Q: What does ML-DFT (r2SCAN) give for Cd<sub>4</sub>OSe<sub>3</sub> [#215]?
A: The optical permittivity ε<sub>opt</sub> is 7.17.

Task: estimate the ML-r²SCAN+U and HSE06 result for Cd<sub>3</sub>O<sub>14</sub>SrV<sub>4</sub> [#14].
Answer: optical permittivity ε<sub>opt</sub> 3.79